Estimates, from a fitted model

# ML-estimated band gap [electron-volts]; ML-estimated average volume per atom [Å³]; ML-estimated Debye temperature [K]
Ca₃N₀.₆As₀.₄Br₃: 2.78 27.4 259
Eu₃Al₂P₄: 0.86 23.8 308
Ag₂Ga₂SiSe₆: 2.33 23.9 207
As₄S₄.₈Nb₀.₂: 2.00 25.3 176
Al₂Ag₁₁As₃S₁₆: 1.94 21.6 208
CsPb₀.₈₅Sn₀.₁₅I₃: 1.57 46.3 109
La₃B(SO)₃: 2.66 18.55 327
Y₄SnTe₇: 0.76 31.3 218
ZnGe₀.₉₅P₀.₀₅InN₃: 2.22 12.69 494
Sm₂CuS₄: 1.78 20.8 285
LaO₀.₃₉F₀.₆₁BiTeSe: 0.47 26.1 191
Hg₀.₉₅Cd₀.₀₅Br₂: 3.33 32.4 102
Sr₃Se₄: 1.89 29.1 226
Ta₁.₄₅Zr₀.₅₅N₃.₀₃O₀.₁₂: 1.61 11.15 483
MgHf₂(PO₅)₂: 6.56 11.96 515
K₂CdTe₂: 2.62 37.6 146
Na₂NbAgS₄: 2.64 24.8 193
Sn₀.₉Na₀.₁S: 1.30 24.8 213
BaCs4Br6: 6.56 41.0 133
CaBaAl4O8: 6.64 13.30 512
Be₃P₂O₈: 8.37 10.59 688
Al₀.₁₄In₀.₈₆P: 1.71 24.6 316
Bi₂S₂.₉₄O₀.₀₆: 1.23 24.8 191
MoS₀.₀₄Se₁.₉₆: 1.48 20.1 255
K₀.₃Na₂.₇SbS₄: 2.83 24.4 221
Sr₃Zr₂O₇: 5.14 14.65 521
Cs₅CoGe₄P₆: 1.14 29.9 191
RbBaHoTe₃: 2.27 38.3 158
LuNiAsO₅: 3.84 11.93 414
Mg4Se6Sn: 2.18 23.9 258
GeS₀.₀₄Te₀.₉₆: 0.67 27.0 213
Y₄C₃: 1.01 18.33 334